formula & symmetry & theory & phonon-limited resistivity at 300 K [μΩ cm] \\
\hline
MgPd & Cmcm, No. 63 & ML-r²SCAN & 5 \\
YPd3 & Pm-3m & ML-PBEsol & 7 \\
Be2Ga3Bi3Pd3I4 & R-3m & ML-PBEsol + SOC & 63 \\
CaCu$_{4}$P$_{2}$ & P4$_{2}$/mnm, No. 136 & ML-r²SCAN & 18 \\
SrYbZr10Fe2 & I-4 & ML-PBEsol & 185 \\
Nb$_{2}$Ni$_{2}$Pd & P4/mbm, No. 127 & ML-r²SCAN & 40 \\
Dy$_{2}$Ta$_{3}$Al$_{2}$Pt$_{6}$ & Fd$\bar{3}$m, No. 227 & ML-PBEsol + SOC & 172 \\
Ca2Y3Ru5Au10 & P312 & ML-PBEsol & 47 \\